Within ML-r2SCAN, Pb23Se77 glass (at.%) (remark: a learned potential made the glass) is found to have a low-frequency dielectric constant of 19.5. TiO2–BaO–Bi2O3 glass (66.7 mol% TiO2, 30.8 mol% BaO, 2.6 mol% Bi2O3) was studied in ML-r2SCAN (remark: a learned potential made the glass), where its low-frequency dielectric constant equals 20.5. SnO2-In2O3-Ga2O3 glass (molar ratio 71.8:21.8:6.4) was studied in ML-r2SCAN (remark: a learned potential made the glass), where its low-frequency dielectric constant equals 15.0. Within ML-r2SCAN, Hf0.54Sc0.37Al0.09O1.24N0.35 glass (remark: a learned potential made the glass) is found to have a low-frequency dielectric constant of 21.0.